Estimated by a model fitted to DFT

alpha-aluminum oxide, Br_O–Ga_Al center | ML-estimated HSE06 (remark: shallow levels aren't counted) | (+3/+2) defect level below the bottom of the conduction band: 8.03 eV
4H-silicon carbide, migration of the cadmium interstitial, q = 0 | ML-estimated r²SCAN | migration barrier: 1.12 eV